Q: What does ML-r2SCAN+rVV10 with HSE06 band edges give for CoSi2(111)/single-layer WSe2 (remark: this method failed a lab check)?
A: The barrier height Φ_Bn is 1.49 eV.

Task: estimate the ML-r2SCAN+rVV10 with HSE06 band edges result for ZrSiSe/single-layer PdSe2 (remark: this method failed a lab check).
Answer: barrier height Φ_Bn 1.24 eV

Q: What does ML-r2SCAN+rVV10 with HSE06 band edges give for Au(110)/single-layer GaSe (remark: this method failed a lab check)?
A: The barrier height Φ_Bn is 0.81 eV.

Task: estimate the ML-r2SCAN+rVV10 with HSE06 band edges result for Co(0001)/single-layer arsenene (remark: this method failed a lab check).
Answer: barrier height Φ_Bn 0.74 eV

Q: What does ML-r2SCAN+rVV10 with HSE06 band edges give for Al(110)/single-layer α-In2Se3 (tetrahedral In down) (remark: this method failed a lab check)?
A: The barrier height Φ_Bn is 0.15 eV.

Task: estimate the ML-r2SCAN+rVV10 with HSE06 band edges result for monolayer WSi2N4 on TaN(110) (remark: this method failed a lab check).
Answer: barrier height Φ_Bn 0.46 eV

Q: What does ML-r2SCAN+rVV10 with HSE06 band edges give for TaS2/single-layer MoTe2 (remark: this method failed a lab check)?
A: The barrier height Φ_Bn is 1.43 eV.

Task: estimate the ML-r2SCAN+rVV10 with HSE06 band edges result for TaN(100)/single-layer MoSSe (Se side down) (remark: this method failed a lab check).
Answer: barrier height Φ_Bn 0.45 eV

Task: estimate the ML-r2SCAN+rVV10 with HSE06 band edges result for monolayer BiOBr on IrTe2 (remark: this method failed a lab check).
Answer: barrier height Φ_Bn 0.17 eV

Task: estimate the ML-r2SCAN+rVV10 with HSE06 band edges result for TaS2/single-layer MoS2 (remark: this method failed a lab check).
Answer: barrier height Φ_Bn 1.71 eV

Q: What does ML-r2SCAN+rVV10 with HSE06 band edges give for TiSe2/single-layer SnO (remark: this method failed a lab check)?
A: The barrier height Φ_Bn is 3.02 eV.

Q: What does ML-r2SCAN+rVV10 with HSE06 band edges give for Cd(0001)/single-layer HfS2 (remark: this method failed a lab check)?
A: The barrier height Φ_Bn is 0.23 eV.

Q: What does ML-r2SCAN+rVV10 with HSE06 band edges give for Nb2CS2/single-layer BiOBr (remark: this method failed a lab check)?
A: The barrier height Φ_Bn is 0.86 eV.

Q: What does ML-r2SCAN+rVV10 with HSE06 band edges give for monolayer α-In2Se3 (octahedral In down) on Pt3Sn(111) (remark: this method failed a lab check)?
A: The barrier height Φ_Bn is -0.31 eV.

Q: What does ML-r2SCAN+rVV10 with HSE06 band edges give for IrTe2/single-layer Sb2Te3 (remark: this method failed a lab check)?
A: The barrier height Φ_Bn is 0.23 eV.

Task: estimate the ML-r2SCAN+rVV10 with HSE06 band edges result for Au(100)/single-layer GaSe (remark: this method failed a lab check).
Answer: barrier height Φ_Bn 0.99 eV